Surrogate-model predictions

Calculations on Na on Hf's site next to interstitial Na in monoclinic HfO2 [P21/c] with ML-estimated HSE06 yield a binding energy for Na_Hf(+1) + Na_i(+1) → Na_Hf–Na_i(+2) of 0.16 eV.
With estimated HSE06, we obtain for the Sn_Ga-Co_i pair in wurtzite GaN [P63mc] a complex binding energy with E_F at the valence band's top of -1.31 eV.
With estimated HSE06, we obtain for Sb on C's site next to a vacancy of C in 4H-SiC a binding energy (attraction positive) for Sb_C(+1) + v_C(-2) → Sb_C–v_C(-1) of 2.81 eV.
Calculations on the nearest-neighbour configuration of the W-on-Zr substitution and Sc occupying one Zr site in monoclinic ZrO2 [P21/c] with estimated HSE06 yield a binding energy at E_F = the conduction band's bottom of -0.13 eV.